At the ML-r²SCAN+U level, rhombohedral CuV2P3O12 (space group R-3c, rhombohedral) shows a compression modulus of 142 GPa.

According to ML-r²SCAN, SrKB2 (space group P4/mmm) has a compression modulus of 21.0 GPa.

According to ML-r²SCAN, Ba2IrNbO6 (space group Fm-3m) has a compression modulus of 189 GPa.

At the ML-r²SCAN+rVV10 level, monoclinic Hg6S5 (space group C2/m, monoclinic) shows a compression modulus of 32.5 GPa.